Estimates for ideal, clean interfaces

According to ML-r2SCAN+rVV10, Pm-3m MgPd(100) on Cmcm TiSi2(021) has a W_sep of 3.32 J m⁻².
At the ML-r2SCAN+rVV10 level, hexagonal PdTe (0001) covered by B35 CoSn (10-10) shows a W_sep of 2.76 J m⁻².
According to ML-r2SCAN+rVV10, InSe (0001) (P6_3/mmc) covered by face-centered cubic Au (100) (remark: this method failed a lab check: work of separation) has a W_sep of 0.61 J m⁻².
At the ML-r2SCAN+rVV10 level, trigonal ZrTe2 (0001) covered by tetragonal Nb3B2 (111) shows a W_sep of 1.64 J m⁻².
According to ML-r2SCAN+rVV10, rhombohedral PdCoO2 (0001) covered by hexagonal Hf2S (0001) has a W_sep of 6.19 J m⁻².
According to ML-r2SCAN+rVV10, cubic CoAl (110) covered by tetragonal YSi2 (001) has a W_sep of 3.28 J m⁻².
At the ML-r2SCAN+rVV10 level, the B-terminated HfB2 (0001)/Cr (110) interface (remark: this method has passed no lab check, and failed one on pairs that react) shows a W_sep of 5.57 J m⁻².
According to ML-r2SCAN+rVV10, cubic Ca3SnO (100) covered by body-centered cubic W (100) (remark: this method failed a lab check: work of separation) has a W_sep of 1.45 J m⁻².
At the ML-r2SCAN+rVV10 level, tetragonal CuBSe2 (110) covered by rhombohedral CuGaO2 (01-12) shows a W_sep of 0.47 J m⁻².
According to ML-r2SCAN+rVV10, cubic Ge (100) covered by orthorhombic SrHfO3 (101) has a W_sep of 1.12 J m⁻².
According to ML-r2SCAN+rVV10, fcc Cu (111) covered by δ-TaNi3 (010) has a W_sep of 3.84 J m⁻².
According to ML-r2SCAN+rVV10, Pm-3m ZrRu(110) on Pnnm OsSb2(010) (remark: this method failed a lab check: work of separation) has a W_sep of 2.55 J m⁻².